# Estimates from a network trained on simulations for real and hypothetical materials

crystal  space group  method  remark  result
LaScO3/Ba0.5Pb0.5Zr0.75Ti0.25O3 on NdScO3(001)  -  an ML model of a dielectric-dependent hybrid + spin-orbit coupling  this method failed a lab check  CBO (Ba0.5Pb0.5Zr0.75Ti0.25O3 relative to LaScO3) -2.07 eV
SrNi7C32O32  R3m  ML-r2SCAN  -  bulk modulus B 16.0 GPa
Ti2Al3Ni2HgB  P-4m2, no. 115  ML-r2SCAN  -  predicted band gap 0.00 eV
Co6BP  C2, no. 5  ML-r2SCAN  -  predicted band gap 0.00 eV